{"compound": "Al2Pt8Ba", "space_group": "P-1", "method": "ML-r2SCAN", "resistivity times mean free path along worst axis [×10⁻¹⁶ Ω m²]": 22.8}
{"compound": "TiPdGe/Si(110) stack, with segregated Ge", "method": "ML-r2SCAN with HSE06 band edges", "remark": "this method failed a lab check", "hole barrier [eV]": 0.72}
{"compound": "CuMg30ScTi8N32", "space_group": "P1", "method": "ML-r2SCANh", "estimated band gap with spin-orbit coupling [eV]": 2.03}
{"compound": "C10H9AgF3N3O3S", "space_group": "P-1", "method": "ML-r2SCAN+rVV10", "electron density of states mass [m_e]": 7.2}
{"compound": "Sc2S3(001) [Fddd] on InGaZnO4(11-20) [R3m]", "method": "ML-r2SCAN+rVV10", "interface dipole [eV]": 0.31}
{"compound": "ZrTi3In2Si2", "space_group": "Amm2", "method": "ML-r2SCAN", "sunlight absorbed by an opaque piece [%]": 46.4}
{"compound": "Zn4Ba4SiGe", "space_group": "C2/m", "method": "ML-r2SCAN", "reflectance (450 nm) [%]": 40.8}
{"compound": "strontium aluminate", "space_group": "P21/c", "system": "300 K", "method": "ML-r2SCAN", "isochoric heat capacity [MJ/(m³ K)]": 2.18}
{"compound": "NbHfCoO6", "space_group": "P321", "method": "ML-r2SCAN+U+rVV10", "estimated least direct gap [eV]": 2.53}
{"compound": "cesium fluoride", "space_group": "Fm-3m", "method": "ML-r2SCAN", "bulk over shear modulus": 2.63}
{"compound": "KGa3As2Se2", "space_group": "P-4m2", "method": "ML-r2SCAN", "electron Frohlich coupling": 0.371}
{"compound": "V8Y7SbO32", "space_group": "R-3", "method": "ML-r2SCAN", "highest longitudinal phonon frequency at gamma [cm-1]": 932}
{"compound": "AlZn2V3", "space_group": "P-3m1", "method": "ML-r2SCAN", "absorption of a small sphere in water (400 to 700 nm) [μm²/μm³]": 10.1}
{"compound": "NaPrSe2O8", "space_group": "P-1", "method": "ML-r2SCAN", "reflectance below the gap": 0.069}
{"compound": "RhAgO2", "space_group": "R-3m", "method": "ML-r2SCAN", "widest phonon gap [cm-1]": 73}
{"compound": "GaLi3P2", "space_group": "P42/nmc", "method": "ML-HSE06", "estimated band gap with spin-orbit coupling [eV]": 1.39}
{"compound": "Cs3ICl2O8", "space_group": "R32", "method": "ML-r2SCAN", "vibrational free energy (600 K) [meV/atom]": -112}
{"compound": "Zr2AsAuN2", "space_group": "R-3m", "method": "ML-r2SCAN", "estimated band gap with spin-orbit coupling [eV]": 0.01}
{"compound": "Y3Au2/GaN(10-10) stack", "method": "ML-r2SCAN with HSE06 band edges", "remark": "this method failed a lab check", "hole barrier [eV]": 2.31}
{"compound": "C2H7N3O3", "space_group": "Pna21", "method": "ML-r2SCAN+rVV10", "electron density of states mass [m_e]": 9.4}
{"compound": "SrZrNi10", "space_group": "Pmmm", "method": "ML-r2SCAN", "least unscreened plasma energy over polarisations [eV]": 3.38}
{"compound": "PdCuSnF6", "space_group": "P42nm", "method": "ML-r2SCAN", "log moment slope with log volume": 0.02}
{"compound": "Ca3Ag6Cu5", "space_group": "Immm", "method": "ML-r2SCAN", "resistivity times mean free path [×10⁻¹⁶ Ω m²]": 15.4}
{"compound": "Na2SiSn2Pt", "space_group": "F-43m", "method": "ML-r2SCAN", "cohesive energy [eV/atom]": 3.44}